AuSbSe (Cm) | ML-r2SCAN+rVV10 (remark: without LO-TO splitting) | highest Γ-point phonon frequency 185 cm⁻¹
amorphous SiAsTeSe (atomic ratio Si:As:Te:Se = 5:48:39:8) | an ML model of a learned potential | mass density 4.95 g/cm³
Sc4Ag3P3 (P4/mmm), neutral P vacancy, P-rich | ML-DFT (r2SCAN) | energy of formation 3.03 eV
GaAs/In$_{0.25}$Ga$_{0.75}$As$_{0.4375}$Sb$_{0.5625}$ heterostructure on InP(001) | ML-HSE06+SOC (remark: this method failed a lab check) | conduction-band offset (In$_{0.25}$Ga$_{0.75}$As$_{0.4375}$Sb$_{0.5625}$ minus GaAs) 0.17 eV
orthorhombic KCeCuTe$_{3}$(310) surface (Cmcm) | ML-r2SCAN+rVV10 | ionization potential (IP) 4.58 eV
amorphous AsSe (atomic ratio As:Se = 42:58) | an ML model of a learned potential | mass density 4.24 g/cm³
triclinic KPdP$_{3}$O$_{9}$ (P-1) | ML-r2SCAN+rVV10 | estimated electronic band gap 2.10 eV
R-3 Mo3Te4(11-20) on F-43m GaP(110) | ML-r2SCAN+rVV10 (remark: this method failed a lab check) | work of separation (WoS) 0.49 J m-2
Ga35RuN36 (Cm) | ML-DFT (r2SCAN) | electron band mass 1.71 m_0
Co (0001) bonded to LiGaO$_{2}$ (010) (β-NaFeO2 structure) | ML-r2SCAN+rVV10 with HSE06 band edges | electron injection barrier 1.53 eV
amorphous Zr39Si43Ta9W9 | ML-DFT (r2SCAN) (remark: a learned potential made the glass) | mass density 7.48 g/cm³
Bi (0001) bonded to PbWO$_{4}$ (101) (scheelite structure) | ML-r2SCAN+rVV10 with HSE06 band edges | electron injection barrier 2.06 eV